# Values estimated by a neural network for possibly hypothetical materials

ML-r²SCAN run on AgBaInPt (space group R3m) finished: volume = 27 Å³/atom
ML-r²SCAN run on Co3CuO8 (space group Cm) finished: characteristic Debye temperature Θ = 558 K
ML-r²SCAN run on AlCo2Mg2 (space group C2/c) finished: elastic constant C13 = 49 GPa
ML-r2SCAN+rVV10 run on HfInS5Sc (space group I4_1md) finished: predicted direct gap Eg^dir = 1.4 eV
ML-r²SCAN run on AgY2Zn2 (space group C2/c) finished: vF,rms = 2.9 ×10⁵ m/s
ML-r²SCAN run on ScAuAl5 (space group P4/mmm) finished: hyperbolic spectral bandwidth Δ(ħω) = 0.00 eV
ML-r2SCAN with spin–orbit coupling run on Cs2Pb(MoO3)2 (space group R-3m) finished: linear spin-splitting coefficient for holes = 0.000 eV Å
ML-r²SCAN run on Fe4Mo2O3 (space group P-3m1) finished: Pugh's ratio B/G = 2.8
ML-r²SCAN run on Mg2MnSi2 (space group P312) finished: minimum plasma frequency = 1.7 eV
ML-r2SCAN+rVV10 run on Co2ILa2 (space group P6_3/mmc) finished: smallest principal Drude plasma energy ħω_p = 1.0 eV
ML-r2SCAN+rVV10 run on F15P3SeZn (space group P-1) finished: E_CB2 − E_CB1 = 0.2 eV
ML-r²SCAN run on ScAl3 (space group Pm-3m) finished: localised surface plasmon Q factor (−ε1/ε2) for 633 nm light = 0.0